Estimated by a model fitted to DFT

surrogate HSE06 predicts that substitutional Sc on the In site and a single Si atom replacing In side by side in CuAu-I ordered InGaAs2 (an ordered alloy) has a binding energy associated with Sc_In(0) + Si_In(+1) → Sc_In–Si_In(+1) of -0.02 eV.